La2CoPtO6 (R-3) was studied in ML-r2SCAN+U, where its CBM effective mass equals 2.27 m₀.
Co<sub>3</sub>Cs<sub>2</sub>S<sub>4</sub> (Ibam) was studied in ML-DFT (r2SCAN), where its CBM effective mass equals 3.6 m₀.
Li<sub>8</sub>As<sub>2</sub>Po (Immm) was studied in ML-DFT (r2SCAN), where its CBM effective mass equals 0.36 m₀.
Ge<sub>3</sub>NO<sub>4</sub>F<sub>3</sub> (P1) was studied in ML-DFT (r2SCAN), where its CBM effective mass equals 8.8 m₀.
Rb<sub>2</sub>GeSbOS<sub>3</sub>I (P2<sub>1</sub>) was studied in ML-r2SCAN+rVV10, where its CBM effective mass equals 0.92 m₀.
RbMg(CO3)F (P-62m) was studied in ML-DFT (r2SCAN), where its CBM effective mass equals 0.56 m₀.
Within ML-r2SCAN+rVV10, Na3Y2Mn6BF24 (P2/m) is found to have a CBM effective mass of 0.65 m₀.
SnInCl<sub>3</sub> (Pnnm) was studied in ML-r2SCAN+rVV10, where its CBM effective mass equals 0.78 m₀.
Within ML-r2SCAN+rVV10, Se<sub>12</sub>H<sub>19</sub>F<sub>3</sub>Te<sub>2</sub>O (P1) is found to have a CBM effective mass of 1.51 m₀.
Within ML-DFT (r2SCAN), lithium ditellurite (P2<sub>1</sub>) is found to have a CBM effective mass of 1.84 m₀.
Within ML-r2SCAN+U, CsCrS<sub>2</sub>O<sub>8</sub> (C2/m) is found to have a CBM effective mass of 8.1 m₀.
RhHo<sub>2</sub>Rb<sub>2</sub>K<sub>5</sub>F<sub>16</sub> (Pna2<sub>1</sub>) was studied in ML-DFT (r2SCAN), where its CBM effective mass equals 20.3 m₀.
Within ML-DFT (r2SCAN), NaGaSiO4 (R3) is found to have a CBM effective mass of 0.48 m₀.
Within ML-DFT (r2SCAN), ScPdCsO<sub>4</sub> (Imma) is found to have a CBM effective mass of 1.19 m₀.
V<sub>3</sub>Li<sub>5</sub>I<sub>5</sub>Cl<sub>9</sub> (P-6m2) was studied in ML-r2SCAN+U+rVV10, where its CBM effective mass equals 9.0 m₀.
TlHgI2Br (Cmcm) was studied in ML-r2SCAN+rVV10, where its CBM effective mass equals 0.49 m₀.
Within ML-r2SCAN+rVV10, Pd<sub>2</sub>RbSe<sub>3</sub> (R-3m) is found to have a CBM effective mass of 0.37 m₀.
Within ML-r2SCAN+rVV10, TlCsGeSe<sub>2</sub>S (C2/m) is found to have a CBM effective mass of 1.17 m₀.
Within ML-r2SCAN+rVV10, C<sub>14</sub>H<sub>14</sub>MnN<sub>4</sub>O<sub>4</sub> (Iba2) is found to have a CBM effective mass of 6.6 m₀.
C<sub>12</sub>H<sub>7</sub>Br<sub>2</sub>As (P2<sub>1</sub>) was studied in ML-r2SCAN+rVV10, where its CBM effective mass equals 4.1 m₀.
CrRbBr<sub>4</sub> (P2/m) was studied in ML-r2SCAN+U+rVV10, where its CBM effective mass equals 3.2 m₀.
Zn<sub>14</sub>CuCaO<sub>16</sub> (Pmmm) was studied in ML-DFT (r2SCAN), where its CBM effective mass equals 1.16 m₀.
dicesium cadmium tetrabromide (Pnma) was studied in ML-r2SCAN+rVV10, where its CBM effective mass equals 0.43 m₀.
Within ML-r2SCAN+U+rVV10, MoSeBr3 (P2/c) is found to have a CBM effective mass of 2.22 m₀.